Estimated by a model fitted to DFT

{"formula": "monoclinic HfO2", "sg": "P21/c", "case": "I-on-O substitution as a nearest neighbour of Ca occupying one Hf site", "xc": "ML-estimated HSE06", "binding energy of the +5 complex [eV]": 2.31}